| Compound | Space group | Case | Theory | Remark | Result |
|---|---|---|---|---|---|
| amorphous (ZrO₂)₀.₄₅₃(MgO)₀.₄₄₂(B₂O₃)₀.₁₀₅ | - | - | ML-r2SCAN+rVV10 | a learned potential made the glass | modulus of elasticity in tension 122 GPa |
| Ge (100)/VRh interface | - | - | ML-r2SCAN with HSE06 band edges | this method failed a lab check | n-type Schottky barrier height 0.57 eV |
| K₂Ag₂SiS₄ | #60 | - | ML-DFT (r2SCAN) | - | total (electronic + ionic) dielectric constant 8.9 |
| potassium tetraperoxotantalate(V) (K₃Ta(O₂)₄) | #121 | - | an ML model of a calculation of effective masses (r2SCAN on HSE06's structure, without spin-orbit coupling) | - | average hole effective mass 5.7 mₑ |
| Tb₂O₅ | #63 | - | ML-r2SCAN+rVV10 | - | shear modulus of elasticity 53 GPa |
| Bi₂Te₂S | #166 | Vac_S | ML-r2SCAN+rVV10 with HSE06 band edges | further charges may be stable | donor level (1+/0) above E_v 0.69 eV |
| AgZn(SO₄)₂ | #12 | - | ML-hybrid DFT (HSE06) | - | estimated band-gap energy 1.66 eV |
| yttrium (Y) | #194 | dilute Se solute | ML-DFT (r2SCAN) | - | impurity solution energy relative to its pure element -2.27 eV |
| H₂₉C₂₆N₃O₄F₂ | #19 | - | ML-r2SCAN+rVV10 | - | effective mass of electrons 11.9 mₑ |
| zinc metasilicate (ZnSiO₃) | #60 | (110) surface | ML-DFT (r2SCAN) | - | VBM depth below vacuum 7.50 eV |
| Pd (110)–monolayer WSi₂N₄ interface | - | - | ML-r2SCAN+rVV10 | - | unrelaxed work of adhesion 0.77 J m⁻² |
| CsKMg₂H₂F₄ | #139 | - | ML-r2SCAN+rVV10 | - | estimated band-gap energy 5.48 eV |
| sodium in silver at 900 K | - | - | ML-DFT (r2SCAN) | - | grain boundary segregation free energy -0.23 eV |
| stannite-type copper zinc tin sulfide | - | F_S | ML-hybrid DFT (HSE06) | further charges may be stable | donor level (1+/0) above E_v 0.79 eV |
| amorphous (La₂O₃)₀.₄₁₈(SiO₂)₀.₃₄(SrO)₀.₁₇(TiO₂)₀.₀₇₁ | - | - | ML-hybrid DFT (HSE06) | a learned potential made the glass | estimated bandgap energy with band tails included 5.10 eV |
| C6B6AgF3O4 | Cmm2 | - | ML-r2SCAN+rVV10 | - | m_h* 1.25 mₑ |
| amorphous (SiO₂)₀.₄₃(GeO₂)₀.₄₃(SrO)₀.₁₄ | - | - | ML-r2SCAN+rVV10 | a learned potential made the glass | energy of formation -2.48 eV atom⁻¹ |
| Pt2Ga3 on AlN(10-10) | - | - | ML-DFT (r2SCAN) | - | γ_int 1.86 J m⁻² |
| SmZnAg | P63/mmc | (20-23) surface | ML-DFT (r2SCAN) | - | surface energy 1.07 J m⁻² |
| B₂O₃ (01−11) (trigonal boria structure)/Ga (010) interface | - | - | ML-r2SCAN+rVV10 with HSE06 band edges | - | n-type Schottky barrier height 3.46 eV |
| CaZr₂Sb₅ | #10 | (001) surface | ML-DFT (r2SCAN) | - | WF 3.45 eV |
| tetracarbonyldichloroosmium(II) (OsC₄O₄Cl₂) | #15 | - | ML-DFT (r2SCAN) | - | ion-clamped dielectric constant 2.97 |
| BiRhRuO₆ | #25 | (103) surface | ML-r2SCAN+rVV10 | - | surface energy 1.16 J m⁻² |
| Mn₈PbW₃O₂₀ | #128 | - | ML-r2SCAN+U, with HSE06's ε∞ | - | total (electronic + ionic) dielectric constant 29.7 |
| Nb₅AlBi₄Mo₄Au₄ | #129 | - | ML-DFT (r2SCAN) | - | bare plasma frequency ω_pl 3.16 eV |
| Ce₂HfGeSb₂N₃ | #36 | - | ML-DFT (r2SCAN) | - | bulk modulus B_0 66 GPa |
| La₄Cu₆SiS₁₀ | #2 | (1-13) surface, from the bulk band edges | ML-DFT (r2SCAN) | - | VBM depth below vacuum 4.84 eV |
| Ni₃ZnB | #51 | - | ML-DFT (r2SCAN) | - | bare plasma frequency ω_pl 3.75 eV |
| SbAsSe3 | P21/c | - | ML-r2SCAN+rVV10 | - | effective mass of electrons 0.52 mₑ |
| GaN (10-10)/ScSi interface | - | - | ML-DFT (r2SCAN) | - | γ_int 0.50 J m⁻² |
| MnNb₈Fe₈O₂₉ | #131 | - | ML-r2SCAN+U and HSE06 | - | total (electronic + ionic) dielectric constant 33.8 |
| amorphous (HfO₂)₀.₆₃₅(Al₂O₃)₀.₁₉₈(BaO)₀.₁₆₈ | - | - | ML-r2SCAN+rVV10 | a learned potential made the glass | modulus of elasticity in tension 117 GPa |